Ta2Hf2C3 (#164) by ML-DFT (r2SCAN) => absorptance averaged over the solar spectrum in the opaque limit 46.9 %
InSc2Sb (#123) by ML-DFT (r2SCAN) => absorptance averaged over the solar spectrum in the opaque limit 46.3 %
Ni2Mn2Dy3Gd (#47) by ML-DFT (r2SCAN) => absorptance averaged over the solar spectrum in the opaque limit 42.8 %
Au9BaSb2 (#166) by ML-DFT (r2SCAN) => absorptance averaged over the solar spectrum in the opaque limit 39.8 %
ordered SrIr2Sb0.5As1.5 (#115) by ML-DFT (r2SCAN) => absorptance averaged over the solar spectrum in the opaque limit 46.0 %
Pd2CaBa2 (#127) by ML-DFT (r2SCAN) => absorptance averaged over the solar spectrum in the opaque limit 49.3 %
Pd6FeGe (#12) by ML-DFT (r2SCAN) => absorptance averaged over the solar spectrum in the opaque limit 35.2 %
MgCu8 (#139) by ML-DFT (r2SCAN) => absorptance averaged over the solar spectrum in the opaque limit 17.0 %
ScYSb2 (#166) by ML-r2SCAN+rVV10 => absorptance averaged over the solar spectrum in the opaque limit 57.1 %
MgAgGa (P-6m2) by ML-DFT (r2SCAN) => absorptance averaged over the solar spectrum in the opaque limit 27.3 %
RuPd2Hf (#33) by ML-DFT (r2SCAN) => absorptance averaged over the solar spectrum in the opaque limit 42.2 %
ZnV12Al7 (R-3) by ML-DFT (r2SCAN) => absorptance averaged over the solar spectrum in the opaque limit 42.4 %
Au6Sc5Ca (#65) by ML-DFT (r2SCAN) => absorptance averaged over the solar spectrum in the opaque limit 38.8 %
AlAuMoTi (#47) by ML-DFT (r2SCAN) => absorptance averaged over the solar spectrum in the opaque limit 42.0 %
In3Co2Ba (#63) by ML-DFT (r2SCAN) => absorptance averaged over the solar spectrum in the opaque limit 46.3 %
Ga2ZnAgRh4 (#123) by ML-DFT (r2SCAN) => absorptance averaged over the solar spectrum in the opaque limit 40.6 %
Sn4Pd3AgLa2 (#115) by ML-DFT (r2SCAN) => absorptance averaged over the solar spectrum in the opaque limit 42.7 %
Pb2Pd2Co2Dy2La5 (#25) by ML-DFT (r2SCAN) => absorptance averaged over the solar spectrum in the opaque limit 45.6 %
Np3Rb2Te6 (#12) by ML-DFT (r2SCAN) => absorptance averaged over the solar spectrum in the opaque limit 78.3 %
YAsS (#139) by ML-r2SCAN+rVV10 => absorptance averaged over the solar spectrum in the opaque limit 45.8 %
PdSrP2 (#63) by ML-DFT (r2SCAN) => absorptance averaged over the solar spectrum in the opaque limit 44.1 %
CuDy3N (#63) by ML-DFT (r2SCAN) => absorptance averaged over the solar spectrum in the opaque limit 49.4 %
Al3AgY3Sb2 (#189) by ML-DFT (r2SCAN) => absorptance averaged over the solar spectrum in the opaque limit 46.1 %
Ca8TeAs9Se6 (#2) by ML-DFT (r2SCAN) => absorptance averaged over the solar spectrum in the opaque limit 66.2 %
BiAu2BaAs (#129) by ML-r2SCAN+rVV10 => absorptance averaged over the solar spectrum in the opaque limit 46.8 %
MgPt7Sn2P2 (I4/mmm) by ML-DFT (r2SCAN) => absorptance averaged over the solar spectrum in the opaque limit 35.8 %
SCrSi4 (#123) by ML-DFT (r2SCAN) => absorptance averaged over the solar spectrum in the opaque limit 56.3 %
TiIn2Au8 (#71) by ML-DFT (r2SCAN) => absorptance averaged over the solar spectrum in the opaque limit 32.5 %
AlCr4C2 (#157) by ML-DFT (r2SCAN) => absorptance averaged over the solar spectrum in the opaque limit 45.5 %
LaSr4B4 (P42/n) by ML-DFT (r2SCAN) => absorptance averaged over the solar spectrum in the opaque limit 50.2 %
CuBaS2 (#63) by ML-DFT (r2SCAN) => absorptance averaged over the solar spectrum in the opaque limit 72.6 %
Pd2MgLa (#166) by ML-DFT (r2SCAN) => absorptance averaged over the solar spectrum in the opaque limit 40.4 %